None of the values below was calculated or measured; each is a machine-learned estimate of what the named method would yield. Some random noise has been added.

Estimated r²SCAN+rVV10 predicts the separation energy per unit area (after relaxation, impurity kept on the side that minimizes the energy) for cobalt(0001) on X1 oxyorthosilicate-type lanthanum oxyorthosilicate (100) with H at an areal density of 6.7 nm^-2 between them (remark: this method failed a lab check: a work of adhesion's change between two substrates) to be 0.7 J/m².
Property: relaxed separation work (lower of the values for leaving the impurity on the film or on the substrate); system: gold(111) on CrB-type vanadium monoboride (101) with 1.0e15 H atoms per square centimetre trapped beneath the film (remark: not checked against measurements); estimated r²SCAN value: 1.0 J/m².
The entry for Al at a site normally held by Ge at the germanium(100) face beneath a layer of yttrium diboride (relaxed from COD 1510853) (remark: an idealized interface) records the estimated r²SCAN dopant segregation energy as -0.8 eV.
We report the estimated HSE06 binding energy (neutral pair from neutral constituents, positive = bound) for the Pt_Si–Ptᵢ pair in zinc-blende SiGe (ordered alloy structure) as 1.2 eV.
Method: estimated r²SCAN; property: solute segregation energy (energy with the dopant at its preferred interface site less that with it in the semiconductor); structure: the yttrium/silicon(111) heterointerface hosting an extra Nb atom between lattice sites (remark: an idealized interface); value: -1.3 eV.
The estimated r²SCAN+rVV10 value of the relaxed work of adhesion for Pt3Sn(111) bonded to S-terminated 211 MAX-type Ti2SC(0001) with 0.81 ML of Cl in between (remark: this method has passed no lab check, and failed one on pairs that react) is 0.3 J/m².
Using estimated HSE06, we find that the pairing energy for neutral pair from neutral constituents (isolated defects minus complex) for the Se(N)–Sc(i) pair in h-BN (No. 194) is 0.5 eV.
Within estimated HSE06, the pair binding energy (positive = bound) for neutral pair from neutral constituents for Nb on Si's site next to interstitial Pd in zinc-blende SiGe (F-43m, an ordered alloy) comes to 0.20 eV.
At the estimated r²SCAN level, the best-site segregation energy for an interstitial C atom at the plane of contact between Ir2Si (Co2Si type) and silicon(111) (remark: an idealized interface) is about -1.72 eV.
For the nearest-neighbour configuration of Bi at a site normally held by Mo and Si at a site normally held by Se in molybdenum diselenide monolayer, we find the estimated HSE06 neutral-pair binding energy to be 0.8 eV.
Entry for a nearest-neighbor Y(Ga)–V(O) pair in beta-Ga2O3 (C2/m, #12): estimated HSE06 binding energy (positive if bound) for neutral defects = -0.5 eV.
The predicted segregation energy (negative when the best interface site is more stable than a site inside the semiconductor) for an extra H atom between lattice sites located at the silicon(111)/chromium monogermanide boundary (remark: an idealized interface), using estimated r²SCAN, is about -1.8 eV.
For Cr$_\text{i}$–Te$_\text{As}$ in cubic BAs (F$\bar{4}$3m, #216), estimated HSE06 gives the binding energy (positive if they attract) (between neutral defects) as about 0.2 eV.
